Estimated by a model fitted to DFT

crystal	space group	case	functional	remark	energy of the -1/-2 transition below the conduction band bottom [eV]
wurtzite AlN	P63mc	nearest-neighbor pair of interstitial hydrogen and titanium in place of one aluminum atom	ML-predicted HSE06	shallow levels aren't counted	0.03